Neural-network predictions (not first-principles results)

ML-DFT-r2SCAN run on amorphous Hf55Ge35Al10 oxynitride with 50% N (remark: a learned potential made the glass) finished: static dielectric constant = 18.1
ML-DFT-r2SCAN run on melt-quenched amorphous W0.62Zr0.38O2.62 (remark: a learned potential made the glass) finished: static dielectric constant = 12.8
ML-DFT-r2SCAN run on melt-quenched amorphous Ba0.56Ga0.39Sn0.05O1.245 (remark: a learned potential made the glass) finished: static dielectric constant = 14.3
ML-DFT-r2SCAN run on amorphous Al90B10 oxynitride with 22% N (remark: a learned potential made the glass) finished: static dielectric constant = 8.5
ML-DFT-r2SCAN run on melt-quenched amorphous TaBOxNy (Ta:B = 94:6, O:N = 90:10) (remark: a learned potential made the glass) finished: static dielectric constant = 19.6
ML-DFT-r2SCAN run on melt-quenched amorphous Ge12Sb20Se58Sn10 (remark: a learned potential made the glass) finished: static dielectric constant = 24.3
ML-DFT-r2SCAN run on a-La75Sb6Si19 (remark: a learned potential made the glass) finished: static dielectric constant = 21.4
ML-DFT-r2SCAN run on amorphous B73Mg20W7 oxide (remark: a learned potential made the glass) finished: static dielectric constant = 5.26
ML-DFT-r2SCAN run on melt-quenched amorphous Ga0.43Zn0.3Al0.27O1.35 (remark: a learned potential made the glass) finished: static dielectric constant = 10.7
ML-DFT-r2SCAN run on amorphous Zn50Si23W20Sn7 oxide (remark: a learned potential made the glass) finished: static dielectric constant = 10.1
ML-DFT-r2SCAN run on melt-quenched amorphous SiAlPOxNy (Si:Al:P = 69:23:8, O:N = 82:18) (remark: a learned potential made the glass) finished: static dielectric constant = 5.27
ML-DFT-r2SCAN run on melt-quenched amorphous Si0.52Al0.38K0.1O1.66 (remark: a learned potential made the glass) finished: static dielectric constant = 5.39
ML-DFT-r2SCAN run on amorphous Hf64Ta22Al14 oxide (remark: a learned potential made the glass) finished: static dielectric constant = 17.8
ML-DFT-r2SCAN run on melt-quenched amorphous Si0.68Zr0.22Ca0.1O1.9 (remark: a learned potential made the glass) finished: static dielectric constant = 7.09
ML-DFT-r2SCAN run on melt-quenched amorphous Mg0.52Y0.48O1.24 (remark: a learned potential made the glass) finished: static dielectric constant = 15.1
ML-DFT-r2SCAN run on melt-quenched amorphous Zn0.84Sn0.16O1.16 (remark: a learned potential made the glass) finished: static dielectric constant = 13.4